Ta5Ga2Ge3N3 in I4/mmm | ML-r2SCAN, quasi-harmonic to first order | mean linear thermal expansion coefficient at 300 K from r2SCAN 8.3 ×10⁻⁶ K⁻¹